# Predictions of a model fitted to DFT for known or invented materials (not calculations)

[ML-HSE06 with spin–orbit coupling] junction between SiGe (15.625% Ge) and SiGe (37.5% Ge) (substrate: Si0.25Ge0.75(110)) (remark: this method failed a lab check): conduction-band edge of Si0.625Ge0.375 above that of Si0.84375Ge0.15625 = 0.14 eV
[an ML model of a learned potential] amorphous antimony-tellurium (33 at.% Sb and 67 at.% Te): ρ = 6.09 g/cm³
[ML-r2SCAN with HSE06's shift] a-B21.1Si11.4Ti9.7O25.4N32.3 (remark: a learned potential made the glass; this method failed a lab check): predicted Tauc gap energy ET = 3.37 eV
[ML-r2SCAN with HSE06 band edges] gallium oxide (Ga2O3) in C2/m, N_O, under the most favorable growth conditions for the defect (remark: further charges may be stable): midgap formation energy = 2.01 eV
[ML-r2SCAN with HSE06's shift] amorphous Ta58Ti36Bi6 oxide (remark: a learned potential made the glass; this method failed a lab check): predicted Tauc gap energy ET = 4.24 eV
[ML-r2SCAN+rVV10 with HSE06 band edges] Cmcm ZrTe5(010) on R-3m BaTiF6(10-10) (remark: this method failed a lab check): Schottky barrier Φn = 0.93 eV
[ML-r²SCAN] amorphous Sc-doped SiO2 (19 cation % Sc) (remark: a learned potential made the glass): predicted energy gap including band tails = 4.50 eV
[ML-HSE06] ZrAg3Te5SeS2 in Imm2: predicted energy gap = 0.00 eV